# Learned estimates of DFT results for possibly hypothetical materials (not calculations)

At the ML-DFT (r2SCAN) level, Zn3Yb2O5Cl2 [I4/mmm] shows a cohesive energy of 4.4 eV atom⁻¹.
At the ML-r2SCAN+SOC level, Ba1 F8 Nb2 S2 [P-1] shows a magnitude of the valence-band spin splitting of 0.0 meV.
According to ML-DFT (r2SCAN), Hf4ZnC2N [P63/mmc] has a T_D of 432 K.
According to ML-r2SCAN+rVV10, Cl5 K1 Li1 Y1 [C2/c] has a valence-band density-of-states effective mass of 7 m0.
According to ML-r2SCAN+U, F32 Ni4 Sc1 Y7 [Cm] has an electron effective mass m_n* (density of states) of 19 m0.
At the ML-r2SCANh level, Cr11 Nb1 Si24 [F222] shows a magnetization of 0.04 T.
According to ML-DFT (r2SCAN), In2 Ir1 La6 [P-62m] has a resistivity × MFP along the best axis of 20 ×10⁻¹⁶ Ω m².
According to ML-DFT (r2SCAN), As1 S4 Y1 [I41/amd] (at 300 K) has a κ_L,c of 2.9 W/m-K.